1. AcSc₂ in Fd-3m, (100) facet: ML-BEEF-vdW, on RPBE's structures BEEF-vdW adsorption energy of CO -3.2 eV
2. Ge₇Y₅ in Pmm2, (010) facet: ML-RPBE DFT-RPBE adsorption energy E_ads of C 2.7 eV